Learned estimates of DFT results for materials that may not exist:

| Crystal | Symmetry | Case | Theory | Remark | Result |
|---|---|---|---|---|---|
| AlInN2(010) [wurtzite (10-10)]/YCuS2(101) interface | - | - | ML-r2SCAN+rVV10 with HSE06 band edges | - | valence offset (film less substrate) -0.63 eV |
| cubic MgO2 | - | point defect N_O | ML-HSE06 | further charges may be stable | transition level above valence band (+1/0) 1.42 eV |
| trigonal zinc hafnium titanium oxide ZnHfTiO5 | P-3m1 | - | ML-r2SCAN | - | electron effective mass 1.77 m_e |
| rhombohedral NdMg2Ni9 intermetallic | R-3m | - | ML-r2SCAN | - | plasma frequency 3.25 eV |
| a-B0.51Bi0.49O1.5 | - | - | ML-r2SCAN | a learned potential made the glass | static dielectric constant 16.3 |
| monoclinic rubidium neptunium sulfide Rb3NpS4 | P2/c | (111) surface | ML-r2SCAN+rVV10 | - | ionization potential 3.82 eV |
| tetragonal zinc fluoride ZnF2 | P4_2/mnm | point defect S_F | ML-HSE06 | further charges may be stable | transition level above valence band (0/-1) 3.55 eV |
| Y2Pd4TiSb3 | P-4m2 | - | ML-r2SCAN | - | plasma frequency 2.23 eV |
| YC2 deposited on AlAs(110) | - | - | ML-r2SCAN with HSE06 band edges | this method failed a lab check | electron barrier 0.74 eV |
| interface of β-AlGaO3 with β-Ga2O3 (substrate: β-In0.25Ga1.75O3(001)) | - | - | an ML model of a dielectric-dependent hybrid + spin-orbit coupling | this method failed a lab check | hole barrier from the first layer into the second -0.09 eV |
| tetragonal FeNi intermetallic | P4/mmm | (101) surface | ML-r2SCAN | - | surface energy 2.30 J/m2 |
| tetragonal ordered AgAl0.5Ga0.5Te2 | I-4 | - | ML-r2SCAN and r2SCAN+rVV10 | - | electronic permittivity 8.7 |